We used a machine-learned model to estimate what the named method would give for every value below; these are not calculations or measurements. Some random noise has been added.

Next is W (110) bonded to NaF (001) with 7.2e14 atoms/cm² of silicon in between (remark: not checked against measurements), where ML-estimated r²SCAN puts the relaxed interfacial work of separation at 0.2 J/m^2.
Note on Au (001) deposited over sulfur impurities at 7.9e14 cm⁻² on rutile-structured GeO2 (100) (remark: this method failed a lab check: a work of adhesion's change between two substrates): film-substrate work of separation (including relaxation, with the impurity remaining on the surface where it is more stable) with ML-estimated r2SCAN+rVV10 is 0.3 J/m^2.
The ML-estimated HSE06 functional places the binding energy (positive if they attract) (between neutral defects) for Au on Ge's site next to Mn on Ge's site in zinc-blende SiGe (F-43m, an ordered alloy) at 0.46 eV.
When zinc at the indium position neighboring zirconium at the indium position in zinc-blende InP (F4̄3m, #216) is treated with ML-estimated HSE06, the pair binding energy (positive if bound) for neutral pair from neutral constituents is 1.6 eV.
With exchange and correlation described by ML-estimated HSE06, the total binding energy for the dopant-decorated vacancy AsZn3V in diamond cubic silicon (Fd3̄m) (remark: all defects neutral) is 7.05 eV.
The short answer is that the ML-estimated r²SCAN bulk-to-interface transfer energy (dopant energy at the best interface site minus that in the semiconductor) for a single vanadium interstitial at the interface that Ge (001) forms with YSi (CrB type) (remark: an idealized interface) is -2.4 eV.
Turning to one antimony atom in place of a host Si atom at the junction of Ru2Si and SiGe (001) (remark: an idealized interface), the ML-estimated r²SCAN interfacial segregation energy amounts to about -1.09 eV.
System: F on Ge's site next to interstitial O in diamond-cubic Ge (Fd-3m); functional: ML-estimated HSE06; E$_{bind}$ (neutral defects, energy released on pairing): about 2.0 eV.
The predicted binding energy of the added interstitial for the W_i defect held at the SnV cluster in α-Ge (remark: all defects neutral), using ML-estimated HSE06, is about 2.9 eV.
With the ML-estimated HSE06 functional, the Eb for neutral defects (positive if bound) for In on Ga's site next to Se on P's site in zinc-blende GaP (F-43m) works out to 0.5 eV.
For reference, the ML-estimated r²SCAN relaxed separation work for TiSi (210) covered first with aluminum at 0.33 monolayer coverage and then with In (101) (remark: not checked against measurements) is about 1.38 J/m^2.
With exchange and correlation described by ML-estimated HSE06, the binding energy Eb for neutral pair from neutral constituents (positive means attraction) for the (Nb(Ge)–N(Ge)) defect complex in zinc-blende Si₀.₅Ge₀.₅ (an ordered alloy) is 1.1 eV.
The ML-estimated r²SCAN value of the solute segregation energy (energy with the dopant at its preferred interface site less that with it in the semiconductor) for one nitrogen atom in an interstitial position at the plane of contact between Na and Si (001) (remark: an idealized interface) is about -1.92 eV.
For a system consisting of a defect pair of Hf on a lattice site and Al on a lattice site (Hf<sub>Si</sub>–Al<sub>Si</sub>) in diamond cubic Si, the ML-estimated HSE06 binding energy (positive if they attract) (between neutral defects) is 0.5 eV.
Based on ML-estimated HSE06, the binding energy (positive if they attract) (between neutral defects) for an interstitial molybdenum atom adjacent to an interstitial gold atom (Mo<sub>i</sub>–Au<sub>i</sub>) in CuAu-I ordered As<sub>2</sub>GaIn (P-4m2, tetragonal, ordered alloy) is estimated at 0.3 eV.
